Rough figures, taken from calculations and perturbed at random.

The approximate r²SCAN prediction for the segregation energy (from the interior of In0.5Al0.5As) of the S-for-As or S-for-P substitution at the heterointerface of In0.5Al0.5As on (001)-oriented InP (at a coverage of 1.43 × 10¹⁴ atoms cm⁻²) is about 0.00 eV.
Within approximate r²SCAN, the segregation energy (from the interior of Si0.5Ge0.5) for As in place of Ge or Si at the interface of Si0.5Ge0.5 on Si(111) (1.95×10¹⁴ per cm²) (remark: the alloy is an ordered stand-in) comes to about -0.1 eV.
The approximate r²SCAN data give the segregation energy (from the interior of In0.25Ga0.75As) for In0.25Ga0.75As on GaAs(001) with F incorporated interstitially at the interface (at a coverage of 0.78 × 10¹⁴ atoms cm⁻²) as 0.03 eV.
Entry for substitutional S on Ge or Si sites at the Si0.5Ge0.5/Si(001) interface (at a coverage of 0.84 × 10¹⁴ atoms cm⁻²) (remark: the alloy is an ordered stand-in): approximate r²SCAN segregation energy (from the interior of Si0.5Ge0.5) = about 0.0 eV.
The table lists the approximate HSE06 segregation energy (from the interior of GaAs) for bismuth occupying the arsenic site at the boundary between the AlAs layer and the underlying GaAs(001) (at a coverage of 1.56 × 10¹⁴ atoms cm⁻²) as about 0.0 eV.
Method: approximate HSE06; property: segregation energy (from the interior of In0.5Al0.5As); structure: Si substituting for Al, Ga or In at the In0.5Al0.5As/In0.5Ga0.5As(001) interface (at a coverage of 1.44 × 10¹⁴ atoms cm⁻²); value: -0.20 eV.
Method: approximate r²SCAN; property: segregation energy (from the interior of GaAs); structure: P in place of As at the interface of AlAs on GaAs(001) (1.56×10¹⁴ per cm²); value: -0.07 eV.
The approximate r²SCAN number for the segregation energy (from the interior of In0.5Al0.5P) of Mn in place of Al, Ga or In at the interface of In0.5Al0.5P on In0.5Ga0.5P(001) (1.55×10¹⁴ per cm²) is -0.08 eV.
The approximate r²SCAN result for the segregation energy (from the interior of GaAs) of N in place of As at the interface of In0.25Ga0.75As on GaAs(001) (1.56×10¹⁴ per cm²) is -0.14 eV.
Within the approximate r²SCAN approximation, the segregation energy (from the interior of Ge) for Cl as an interstitial at the interface of Ge on Si(111) (1.95×10¹⁴ per cm²) (remark: another sort of site lies lower) takes the value about -0.1 eV.
